Calculated results with some random noise added

approximate HSE06 predicts that the Al_Zr-Ti_Hf pair in HfZrO4 [Pc] (an ordered alloy) (remark: the host may rearrange around Al_Zr–Ti_Hf(+1)) has a fixed-charge binding energy for Al_Zr(0) + Ti_Hf(+1) → Al_Zr–Ti_Hf(+1) of -0.3 eV.